Estimates for ideal, clean interfaces

| crystal | functional | remark | result |
|---|---|---|---|
| trigonal Sb2Te (0001) with a hexagonal AuSn (0001) overlayer | ML-estimated r2SCAN+rVV10 | - | work of interfacial separation 1.23 J/m² |
| pyrite-type PtAs2 (100) with an orthorhombic Rb2P3 (111) overlayer | ML-estimated r2SCAN+rVV10 | - | work of interfacial separation 0.75 J/m² |
| In (101) bonded to CaMoO4 (112) | ML-estimated r2SCAN+rVV10 | this method failed a lab check: a work of adhesion's change between two substrates | work of separation (WoS) 0.42 J/m² |
| rock-salt CdO (100) with a B2 TiTc (100) overlayer | ML-estimated r2SCAN+rVV10 | this method failed a lab check: work of separation | work of interfacial separation 3.22 J/m² |
| hexagonal Dy (0001) with a hexagonal Hf (0001) overlayer | ML-estimated r2SCAN+rVV10 | - | work of interfacial separation 3.01 J/m² |
| rhombohedral Bi2Te2S (0001) with a CsCl-type YbIn (110) overlayer | ML-estimated r2SCAN+rVV10 | this method failed a lab check: work of separation | work of interfacial separation 0.93 J/m² |
| eulytite-type Bi4Ge3O12 (110) with a cubic Cu3Au (110) overlayer | ML-estimated r2SCAN+rVV10 | this method failed a lab check: work of separation | work of interfacial separation 1.44 J/m² |
| P-421c Pd4S(001) on Fd-3m La2Sn2O7(100) | ML-estimated r2SCAN+rVV10 | this method failed a lab check: work of separation | work of interfacial separation 2.01 J/m² |
| orthorhombic LaFeO3 (100) with a cubic ScF3 (110) overlayer | ML-estimated r2SCAN+rVV10 | - | work of interfacial separation 2.19 J/m² |
| Au (111) bonded to Sr-terminated SrZrO3 (010) | ML-estimated r2SCAN+rVV10 | this method failed a lab check: a work of adhesion's change between two substrates | work of separation (WoS) 0.86 J/m² |
| I4/mcm Cr5B3(001) on Pnma GeSe(001) | ML-estimated r2SCAN+rVV10 | this method failed a lab check: work of separation | work of interfacial separation 3.57 J/m² |
| orthorhombic Sr2Ta2O7 (010) with an orthorhombic Fe3Al2Si4 (010) overlayer | ML-estimated r2SCAN+rVV10 | this method failed a lab check: work of separation | work of interfacial separation 1.2 J/m² |
| tetragonal HgCdTe2 (100) [zincblende (110)] with a cubic KTaO3 (110) overlayer | ML-estimated r2SCAN+rVV10 | - | work of interfacial separation 0.47 J/m² |
| trigonal V6C5 (0001) with a cubic FeNi3 (111) overlayer | ML-estimated r2SCAN+rVV10 | - | work of interfacial separation 5.07 J/m² |
| tetragonal Ba2ZnN2 (110) with a zinc-blende AlSb (100) overlayer | ML-estimated r2SCAN+rVV10 | - | work of interfacial separation 1.43 J/m² |
| orthorhombic YSi (001) with a cubic Nb3Sn (100) overlayer | ML-estimated r2SCAN+rVV10 | - | work of interfacial separation 3.01 J/m² |
| half-Heusler HoNiSb (110) with a cubic TaN (100) overlayer | ML-estimated r2SCAN+rVV10 | this method failed a lab check: work of separation | work of interfacial separation 1.84 J/m² |